Machine-learning estimates, not calculations

At the estimated HSE level, the beryllium-iron pair (Be(i)–Fe(i)) in GaN (gallium nitride) (remark: shallow levels aren't counted) shows a (2+/3+) charge transition level below the CBM of 1.65 eV. According to ML-estimated HSE, the magnesium-sodium pair (Mg(In)–Na(In)) in cubic indium oxide (remark: shallow levels aren't counted) has a (2-/-) charge transition level below the CBM of 1.05 eV.